Approximate values from a learned model for materials that may not exist

Calculations on the Cl_Se defect in ZnIn2TeSe3 (#1) with ML-hybrid DFT (HSE06) (remark: further charges may be stable) yield an acceptor ionization energy (0/-) of 1.60 eV.

With ML-DFT (r2SCAN), we obtain for melt-quenched amorphous iron-niobium-chromium-aluminum (32 at.% Fe, 26 at.% Nb, 23 at.% Cr and 19 at.% Al) (remark: a learned potential made the glass) a material density of 6.79 g/cm^3.

Calculations on the single-layer WSi2N4/Ta(111) interface with ML-r2SCAN+rVV10 with HSE06 band edges (remark: this method failed a lab check) yield a barrier height Φ_Bn of 0.15 eV.

With ML-r2SCAN with HSE06 band edges, we obtain for the H_i defect in Ag6Mo10O33 (#2) (remark: further charges may be stable) a (+/0) donor level above the valence band of 2.15 eV.

Calculations on a (100)-oriented surface of AgBa4BiTe3 (#59) with ML-DFT (r2SCAN) yield a specific surface energy of 0.37 J/m2.

Calculations on glassy Hf-doped Ga2O3 (20 cation % Hf) with ML-r2SCAN+rVV10 (remark: a learned potential made the glass) yield an E_form of -2.39 eV atom⁻¹.

With ML-r2SCAN+rVV10, we obtain for InH20C17Br2N10 (#5) a hole eff. mass of 10.2 mₑ.

With ML-HSEsol, we obtain for Cd2ZnAlSi2As5S (#1) (remark: without LO-TO splitting) a maximum zone-center phonon frequency (no LO-TO splitting) of 455 cm^-1.

With ML-DFT (r2SCAN), we obtain for GdSnTaO6 (#33) an estimated band gap of 4.21 eV.

With ML-hybrid DFT (HSE06), we obtain for Sr2CaGe3S6O24 (#26) an estimated band gap of 5.64 eV.

With an ML model of the study of a defect (r2SCAN, against HSE06's band edges), we obtain for the Co_i defect in Ba2Y2O5 (#12) (remark: further charges may be stable) a ΔE_f of the defect at midgap under optimal growth conditions for its formation of 2.01 eV.

With ML-r2SCAN+rVV10, we obtain for glassy silver-tellurium-selenium (25 at.% Ag, 67 at.% Te and 8 at.% Se) (remark: a learned potential made the glass) a material density of 6.65 g/cm^3.